Estimates, from a fitted model

For each compound: ML-estimated bandgap [eV]; ML-estimated Young's modulus [GPa]; ML-estimated bulk modulus K [GPa]; ML-estimated total thermal conductivity [W/(m K)]
Al0.41Hf0.0018Zr0.0282Ga0.56N | 4.2 270 192 16
CsO6Te2Y | 3.6 49 32.6 1.2
Ti0.75Ge0.25O2 | 3.2 230 207 4.5
AgCuK2S4 | 1.6 30 24.2 0.77
BaIn2Te4 | 1.5 34 21.6 0.75
CdNi2GeSe1.6S2.4 | 1.2 69 68 1.9
SnW3O8 | 1.8 140 109 4.0
Dy0.3Y0.7NbO4 | 4.6 160 165 2.6
Sb2SiZn | 1.2 80 59 13
P0.91In0.09 | 1.3 61 33.2 3.6
Tl2GeTe2Se | 0.61 24 21.1 0.32
K1.9Li0.1PdC2 | 2.6 39 33.2 2.9
Tl3.75Na0.25CdTe3 | 0.77 29 24.4 0.34
Bi2Br13O6SmSr8 | 3.1 39 30.6 0.52
Ga0.6In0.4Se | 1.4 44 32.0 1.7
Cd3P3Tb (P63/mmc, hexagonal) | 1.0 90 64 2.9
CuGa0.2Cr0.8O2 | 3.0 150 161 3.7
Na0.9Rb0.1S | 2.3 32 24.2 1.0
CrNdO5Sn | 2.7 210 176 4.2
MgNb2Ni3O9 | 2.8 210 173 3.2
DyRbTe3Zn | 1.7 34 22.4 0.9
Zn2As0.6Sb1.4S5 | 1.9 45 31.6 1.0
As2S2.97Se0.03 | 2.5 28 14.0 1.7
CoH4Cl2O8 | 4.2 34 25.9 1.6